A fitted model's guesses for possibly hypothetical materials (not calculations)

Crystal & Functional & Electron injection barrier [eV] \\
\hline
Sr2TiO4(001) (K2NiF4 structure) with a Ta(110) overlayer & ML-r²SCAN+rVV10 with HSE06 band edges & -0.3 \\
SnO2(101) (rutile structure) with an In(101) overlayer & ML-r²SCAN+rVV10 with HSE06 band edges & -0.3 \\
Al3Sc(111) on TiO2-ended BaTiO3(001) (cubic perovskite structure) & ML-r²SCAN+rVV10 with HSE06 band edges & -0.1 \\
LiNbO3(11−20) (lithium niobate structure) with a Pd(111) overlayer & ML-r²SCAN+rVV10 with HSE06 band edges & 1.4 \\
Al2O3(0001) (corundum structure) with a Mg(0001) overlayer & ML-r²SCAN+rVV10 with HSE06 band edges & 3.8 \\
Ir(001) on TiO2-ended SrTiO3(001) (cubic perovskite structure) & ML-r²SCAN+rVV10 with HSE06 band edges & 0.7 \\
Ta3N5(110) (pseudobrookite structure) with a Sb(0001) overlayer & ML-r²SCAN+rVV10 with HSE06 band edges & 0.6 \\
SrF2(111) (fluorite structure) with a Co(0001) overlayer & ML-r²SCAN+rVV10 with HSE06 band edges & 3.5 \\
CaWO4(112) (scheelite structure) with a Pd(001) overlayer & ML-r²SCAN+rVV10 with HSE06 band edges & 1.9 \\
Pd(001) on TeO2(100) (paratellurite structure) & ML-r²SCAN+rVV10 with HSE06 band edges & 2.1 \\
PbF2(111) (fluorite structure) with a Ta(110) overlayer & ML-r²SCAN+rVV10 with HSE06 band edges & 2.3 \\
SiC(11−20) (4H structure) with a Ru(0001) overlayer & ML-r²SCAN+rVV10 with HSE06 band edges & 1.6 \\
MgWO4(−111) (wolframite structure) with a TiN(001) overlayer & ML-r²SCAN+rVV10 with HSE06 band edges & 0.4 \\
YAlO3(100) (orthorhombic perovskite structure) with a Ce(001) overlayer & ML-r²SCAN+rVV10 with HSE06 band edges & 2.3 \\
Tl(0001) on LiCl(001) (rock salt structure) & ML-r²SCAN+rVV10 with HSE06 band edges & 3.3 \\
La2SiO5(−101) (X1 oxyorthosilicate structure) with a Zn(0001) overlayer & ML-r²SCAN+rVV10 with HSE06 band edges & 2.7 \\